Rough figures, taken from calculations and perturbed at random.

For a system consisting of migration of the Mg_Be–Vac_Be pair in wurtzite BeO (P63mc, 2- charge state), the approximate hybrid DFT (HSE06) energy barrier for migration within the (0 0 1) plane is 2.4 eV.
For tetragonal MgF2(101) covered by rhombohedral NdAlO3(0001) (remark: 4f levels left out), we find the approximate r2SCAN+rVV10 with HSE06 band edges ΔEv (film relative to the substrate) to be 2.80 eV.
Evaluating the pair binding energy (> 0 is attractive) for neutral pair from neutral constituents for the complex formed by a gallium vacancy defect and a lithium-on-zinc substitution (Vac_Ga–Li_Zn) in monoclinic ZnGaInO4 (P2/m, chemically ordered alloy) (remark: Li_Zn–v_Ga(0) can rearrange into a lower defect; Li_Zn–v_Ga can rearrange into a lower defect; the host may rearrange around v_Ga(0); v_Ga can rearrange into a lower defect) with approximate hybrid DFT (HSE06) gives 1.38 eV.
According to approximate r2SCAN+rVV10 with HSE06 band edges, the ΔEc (film relative to the substrate) for tetragonal BiOI(001) covered by orthorhombic perovskite YScO3(001) equals 5.05 eV.
When the complex formed by a fluorine interstitial defect and a lithium-on-zinc substitution (F_i–Li_Zn) in monoclinic ZnGaInO4 (P2/m, chemically ordered alloy) (remark: Li_Zn–F_i can rearrange into a lower defect; F_i can rearrange into a lower defect) is treated with approximate hybrid DFT (HSE06), the pair binding energy (> 0 is attractive) for EF = Ev + Eg/2 is about -0.32 eV.
